ML-r2SCAN on a learned potential's paths gives N$_{i}$ migration in Mo$_{2}$ScN$_{4}$ (#194) (path: the easiest) a diffusion energy barrier of 1.50 eV.

ML-r2SCAN with HSE06 band edges gives TaB$_{2}$ on c-BN(001) (remark: this method failed a lab check) a Schottky barrier to the conduction band of 2.74 eV.